Surrogate-model predictions for possibly hypothetical materials (not first-principles results).

Task: estimate the ML-r²SCAN+rVV10 with HSE06 band edges result for Fm-3m Au(111) on R-3m CuAlO2(01-12) (remark: this method failed a lab check).
Answer: electron barrier 2.0 eV

Task: estimate the ML-r²SCAN+rVV10 with HSE06 band edges result for P63/mmc Hf(0001) on Fd-3m La2Hf2O7(110) (remark: this method failed a lab check).
Answer: electron barrier 1.7 eV